compound & space group & case & method & result \\
\hline
VTiTbN4 & P4_122 & temperature: 300 & ML-r2SCAN & direction-averaged phonon thermal conductivity of the isotopically pure crystal at 300 K from the Boltzmann transport equation with r2SCAN 3.3 W/mK \\
Ac6H12Se2S & P-1 & temperature: 300 & ML-r2SCAN & direction-averaged phonon thermal conductivity of the isotopically pure crystal at 300 K from the Boltzmann transport equation with r2SCAN 4.7 W/mK \\
Cd2Mg2SeTe3 & R3m & temperature: 300 & ML-r2SCAN & direction-averaged phonon thermal conductivity of the isotopically pure crystal at 300 K from the Boltzmann transport equation with r2SCAN 5.4 W/mK \\
HfSmF7 & P2_1 & absolute temperature 300 K & ML-r2SCAN & lattice contribution to thermal conductivity in the isotopically pure limit 0.98 W/mK \\
InYAgS3 & Pnma & at 300 K & ML-r2SCAN & lattice contribution to thermal conductivity in the isotopically pure limit 0.84 W/mK \\
Cd4MgS5 & P3m1 & absolute temperature 300 K & ML-r2SCAN & lattice contribution to thermal conductivity in the isotopically pure limit 8.1 W/mK \\
As2OSe2 & P-1 & - & ML-r²SCAN+rVV10 & direction-averaged phonon thermal conductivity of the isotopically pure crystal at 300 K from the Boltzmann transport equation with r2SCAN 1.44 W/mK \\
ZrAgTlS3 & Cmcm & temperature: 300 & ML-r2SCAN & direction-averaged phonon thermal conductivity of the isotopically pure crystal at 300 K from the Boltzmann transport equation with r2SCAN 0.98 W/mK \\